# Learned estimates of DFT results for known or invented materials (not simulated directly)

ML-r2SCAN+U and HSE06 run on FrNO2 in P3121, no. 152 finished: high-frequency dielectric constant = 2.44
ML-PBEsol+U run on Co7NiRu8F48 in P-1 finished: high-frequency dielectric constant = 3.27
ML-r2SCAN run on BeI2 in Pna21, no. 33 finished: electronic part of the relative permittivity at the r²SCAN level = 3.83
ML-r2SCAN run on Sr2(C2O4)Cl2·2H2O in C2/m, no. 12 finished: high-frequency dielectric constant = 2.69
ML-r2SCAN run on MgBeSnSe4 in P212121, no. 19 finished: high-frequency dielectric constant = 6.22
ML-r2SCAN run on LaZn4Ge2BiO9 in Pnma finished: high-frequency dielectric constant = 4.51
ML-r2SCAN run on LiNbO3 in Pmc21, no. 26 finished: high-frequency dielectric constant = 4.80
ML-r2SCAN run on Rb8AuIn11 in P63/m finished: high-frequency dielectric constant = 9.6
ML-HSE06 run on Ba2LaRuO6 in C2/m, no. 12 finished: high-frequency dielectric constant = 4.94
ML-r2SCAN and HSE06 run on Rb2Sn2O3 in Pnma, no. 62 finished: high-frequency dielectric constant = 3.53
ML-r2SCAN and HSE06 run on poitevinite (CuSO4·H2O) finished: high-frequency dielectric constant = 2.74
ML-r2SCAN+U run on Pb2Mn2O5 in Pnma finished: high-frequency dielectric constant = 7.07